| Compound | Symmetry | Method | Largest squared thickness coupling factor [%] |
|---|---|---|---|
| AgInGeS4 | I-4 | ML-r2SCAN+rVV10 and r2SCAN | 1.59 |
| FrAu | P212121 | ML-r2SCAN+rVV10 and r2SCAN | 0.11 |